Surrogate-model predictions

compound; functional; remark; work of separation W_sep [J/m²]
hexagonal NbN(101̄0) grown on cubic BeSe(110); ML-r2SCAN+rVV10; this method failed a lab check: work of separation; 0.37
Fm-3m Ni(100) on Fm-3m Au(110); ML-r2SCAN+rVV10; -; 3.17
cubic BaMoO₃(100) grown on C15 PrPt₂(100); ML-r2SCAN+rVV10; -; 2.89
orthorhombic TiGe₂(010) grown on hexagonal WC(112̄0); ML-r2SCAN+rVV10; -; 3.54
P63/mmc Nb4AlC3(0001) on P-3m1 CaMg2Sb2(10-11); ML-r2SCAN+rVV10; this method failed a lab check: work of separation; 1.82
rhombohedral GeTe(112̄0) grown on rhombohedral AlF₃(101̄4); ML-r2SCAN+rVV10; -; 0.37
cubic SrTl(111) grown on hexagonal MoC(112̄0); ML-r2SCAN+rVV10; -; 2.27
Cmce CoGe2(110) on Fm-3m Pd(110); ML-r2SCAN+rVV10; -; 3.86
body-centered cubic Li(100) grown on C54 RuAl₂(001); ML-r2SCAN+rVV10; this method failed a lab check: work of separation; 1.72
cubic YPd₃(111) grown on cubic BaF₂(111); ML-r2SCAN+rVV10; this method failed a lab check: work of separation; 0.8
Co(0001)/VB(101) (CrB type) stack; ML-r2SCAN+rVV10; this method has passed no lab check, and failed one on pairs that react; 4.25
tetragonal Mo₂N(101) grown on hexagonal La(0001); ML-r2SCAN+rVV10; -; 3.4
I4/mmm Gd2BiO2(001) on P63/mmc V2AlC(0001); ML-r2SCAN+rVV10; -; 3.2
hexagonal Ta₃AlC₂(0001) grown on cubic LaMg₂(111); ML-r2SCAN+rVV10; -; 3.26
Ce(111)/AlN(112̄0) (wurtzite type) stack; ML-r2SCAN+rVV10; this method failed its lab check; 2.28
orthorhombic Pd₇Se₄(010) grown on D03 LaMg₃(100); ML-r2SCAN+rVV10; -; 3.31
hexagonal NbN(101̄0) grown on trigonal BaZnO₂(011̄2); ML-r2SCAN+rVV10; this method failed a lab check: work of separation; 1.45
L12 NbRh₃(100) grown on α-B₆O(0001); ML-r2SCAN+rVV10; this method failed a lab check: work of separation; 4.12
cubic NiAl(110) grown on hexagonal YGa₂(101̄1); ML-r2SCAN+rVV10; -; 2.4
face-centered cubic Pt(100) grown on body-centered cubic Na(110); ML-r2SCAN+rVV10; -; 2.29
F-43m InSb(110) on Pnma BaH2(011); ML-r2SCAN+rVV10; -; 0.92
hexagonal Ta₃AlC₂(0001) grown on brownmillerite Ca₂Al₂O₅(110); ML-r2SCAN+rVV10; this method failed a lab check: work of separation; 1.54
Ir(001)/TiSi(001) (FeB type) stack; ML-r2SCAN+rVV10; this method has passed no lab check, and failed one on pairs that react; 4.86
Pmmn Cu3Sn(021) on Pm-3m TmIn3(111); ML-r2SCAN+rVV10; -; 1.83
tetragonal MgSiAs₂(001) grown on tetragonal Cu₂ZnSiTe₄(001); ML-r2SCAN+rVV10; -; 0.82
cubic YPd₃(111) grown on tetragonal HfSiS(001); ML-r2SCAN+rVV10; -; 1.44
Na(110)/SiC(112̄0) (4H structure) stack; ML-r2SCAN+rVV10; this method failed its lab check; 1.23
Cmcm Sr3Sn2O7(100) on Pnnm FeSe2(101); ML-r2SCAN+rVV10; -; 0.51
tetragonal BaNb₄O₆(001) grown on hexagonal Co(0001); ML-r2SCAN+rVV10; -; 1.75
Pnma TiSi(110) on Fd-3m LaMg2(110); ML-r2SCAN+rVV10; -; 2.33
P63/mmc MnSb(10-10) on C2/m Ga2O3(100); ML-r2SCAN+rVV10; this method failed a lab check: work of separation; 0.32
B1 ErAs(100) grown on hexagonal Sr(101̄1); ML-r2SCAN+rVV10; -; 1.16